A fitted model's guesses.

Formula	Space group	Functional	Static dielectric constant ε0
ZnGa2O4	#227	ML-r²SCAN	10.5
GaAlIrO5	#62	ML-r²SCAN	12.1
K2MgP2	#63	ML-r²SCAN	9.2
Gd3LaO6	#148	ML-r2SCAN and HSE06	14.8
RbCdAs	P4/nmm	ML-r2SCAN and r2SCAN+rVV10	14.7
K9YTe12Mo6O11	#42	ML-r2SCAN+U and HSE06	9.9
BaAg2SiSeS3	#8	ML-r2SCAN and r2SCAN+rVV10	11.0
C20H15N3O2	P-1	ML-r²SCAN	4.15